Surrogate-model predictions

When P63/mmc Be(0001) on P4/mmm BaNb4O6(001) is calculated with ML-predicted r2SCAN+rVV10, the interface separation energy is 1.4 J/m2.

When bcc Cs(100) grown on rhombohedral CuFeO<sub>2</sub>(01-12) is calculated with ML-predicted r2SCAN+rVV10 (remark: this method failed a lab check: work of separation), the interface separation energy is 0.8 J/m2.

When Pnnm CuSe2(001) on Pm-3m AuZn(111) is calculated with ML-predicted r2SCAN+rVV10, the interface separation energy is 1.5 J/m2.

We ran ML-predicted r2SCAN+rVV10 on bcc Nb(110) grown on NiAs-type RhTe(10-11) and found that its interface separation energy is 3.4 J/m2.